Surrogate-model predictions

zircon-type ZrSiO4, single Zr vacancy adjacent to Li substituting for Zr | ML-HSE06 (remark: shallow levels aren't counted) | distance of the -1/-2 level below the conduction band: 4.54 eV
hexagonal GaN, Ni interstitial beside Si at a Ga site | ML-predicted HSE06 (remark: shallow levels aren't counted) | E_C − ε(+3/+2): 3.01 eV
2H-MoS2, Ni on the Mo sublattice in the first coordination shell of the Re_Mo substitutional defect | estimated HSE06 (remark: shallow levels aren't counted) | ε(-1/-2) measured down from the conduction band edge: 0.33 eV
4H-SiC, Au_C-Be_Si pair | estimated HSE06 (remark: shallow levels aren't counted) | -2/-3 level below the conduction band minimum: 0.22 eV
monoclinic ZrO2, nearest-neighbor pair of a V_Zr vacancy and a Zn atom occupying a Zr site | ML-HSE06 (remark: shallow levels aren't counted) | transition level below conduction band (-1/-2): 3.67 eV
orthorhombic Si2N2O, iron replacing a silicon atom next to tungsten replacing a silicon atom | surrogate HSE06 (remark: shallow levels aren't counted) | transition level below conduction band (-2/-3): 0.04 eV
monoclinic HfO2, nearest-neighbour pair of a single H interstitial and Re substituting for Hf | ML-estimated HSE06 (remark: shallow levels aren't counted) | distance of the 0/-1 level below the conduction band: 1.57 eV
Cu2O (Pn-3m), substitutional Cu on the O sublattice paired with P substituting for Cu | estimated HSE06 (remark: shallow levels aren't counted) | CBM-referenced depth of ε(0/-1): 0.27 eV
2H-WSe2 (P63/mmc), Ni on W's site next to O on Se's site | ML-HSE06 (remark: shallow levels aren't counted) | 0/-1 thermodynamic level below the CBM: 0.89 eV
bixbyite Y2O3, Ge on the Y site next to P on the O site | surrogate HSE06 (remark: shallow levels aren't counted) | E_C − ε(+4/+2): 3.43 eV
zinc-blende InP (F-43m), 1NN complex of an interstitial Cr atom with S substituting for P | ML-predicted HSE06 (remark: shallow levels aren't counted) | +3/+2 thermodynamic level below the CBM: 1.35 eV
quartz-type GeO2, nearest-neighbor pair of an extra, interstitial C atom and Si substituting for Ge | ML-estimated HSE06 (remark: shallow levels aren't counted) | charge transition level (+1/0) below the conduction band minimum: 2.05 eV
β-Ga2O3, interstitial N beside W on the Ga site | ML-predicted HSE06 (remark: shallow levels aren't counted) | charge transition level (+1/0) below the conduction band minimum: 1.25 eV
wurtzite BeO (P63mc), Hf_Be substitution next to indium on the beryllium site | estimated HSE06 (remark: shallow levels aren't counted) | -1/-2 transition level relative to the CBM (downward): 0.6 eV